amorphous SiMgO$_{x}$N$_{y}$ (Si:Mg = 82:18, O:N = 90:10)
functional: ML-r2SCAN
remark: a learned potential made the glass
low-frequency dielectric constant: 5.29

tetragonal CoGaO$_{6}$W(100) [P4$_{2}$nm, no. 102], from the bulk band edges
functional: ML-r2SCAN
ionization potential (IP): 8.13 eV

junction between BiAlO$_{3}$ and Ca$_{0.5}$Pb$_{0.5}$Hf$_{0.25}$Ge$_{0.75}$O$_{3}$, coherently strained to (001)-oriented NdGaO$_{3}$
functional: an ML model of a dielectric-dependent hybrid+SOC
remark: this method failed a lab check
VBM of BiAlO$_{3}$ relative to Ca$_{0.5}$Pb$_{0.5}$Hf$_{0.25}$Ge$_{0.75}$O$_{3}$: -0.46 eV

Br6 K1 Ti2 [C2/m, no. 12]
functional: ML-r²SCAN+U+rVV10
effective hole mass: 6.3 m_0

amorphous Hf90Al10 oxynitride with 25% N
functional: ML-r²SCAN+rVV10
remark: a learned potential made the glass
energy of formation from the elements: -3.16 eV atom⁻¹

tetragonal PdTiZr(001) [I4/mmm, no. 139]
functional: ML-r2SCAN
ΔE_F* (r2SCAN): -2.43 eV

Fm$\bar{3}$m Co(111) on P$\bar{3}$m1 Ba$_{3}$MgNb$_{2}$O$_{9}$(11$\bar{2}$0)
functional: ML-r²SCAN+rVV10 with HSE06 band edges
remark: this method failed a lab check
electron injection barrier: 0.48 eV

hexagonal Pd (palladium) [P6$_{3}$/mmc, no. 194], antimony dissolved at low concentration
functional: ML-r2SCAN
enthalpy of dissolution of the solute from its elemental form: -1.60 eV